Estimated by a model fitted to DFT

| Crystal | Functional | Remark | Work of separation [J/m²] |
|---|---|---|---|
| YbPd(111)/BaMg2Sb2(0001) interface | surrogate r2SCAN+rVV10 | this method failed a lab check: work of separation | 2.24 |
| Ti3B4(001)/body-centered cubic W(110) interface | surrogate r2SCAN+rVV10 | - | 4.12 |
| TaC(100)/Ti5Se4(110) interface | surrogate r2SCAN+rVV10 | - | 1.16 |
| TaAs2(10-1)/CsS(010) interface | surrogate r2SCAN+rVV10 | this method failed a lab check: work of separation | 0.54 |
| C2/m Ni3Sn4(100) on P6/mmm FeSn(20-21) | surrogate r2SCAN+rVV10 | - | 2.37 |
| Cu2O(110)/InF3(01-12) interface | surrogate r2SCAN+rVV10 | - | 0.74 |
| V8N(100)/GaAs(100) interface | surrogate r2SCAN+rVV10 | this method failed a lab check: work of separation | 3.27 |
| Au(001)/YSi(010) (CrB structure) interface | surrogate r2SCAN+rVV10 | this method has passed no lab check, and failed one on pairs that react | 2.6 |